TiN(001) on sinoite-structured Si2N2O(010) by ML-r2SCAN+rVV10 with HSE06 band edges → n-type barrier height 3.7 eV